Surrogate-model predictions

compound & theory & remark & work of separation [J/m²] \\
\hline
HfC(100)/RbTmS$_{2}$(10-11) interface & ML-estimated r2SCAN+rVV10 & this method failed a lab check: work of separation & 0.53 \\
Re(10-11)/AlN(11-20) interface & ML-estimated r2SCAN+rVV10 & this method failed a lab check: work of separation & 2.85 \\
Cr$_{3}$C(011)/Ti$_{6}$Ge$_{5}$(010) interface & ML-estimated r2SCAN+rVV10 & - & 4.89 \\
Ti(10-11)/KMgH$_{3}$(110) interface & ML-estimated r2SCAN+rVV10 & this method failed a lab check: work of separation & 1.84 \\